Surrogate-model predictions

ZnS (F-43m), migration of interstitial Li, zinc-blende, charge +1 by ML-predicted HSE06 -> activation energy for migration 0.59 eV
ZrSiO4, +2 state of interstitial S atoms, zircon-type by ML-estimated r2SCAN -> energy barrier for diffusion (excluding formation) 1.32 eV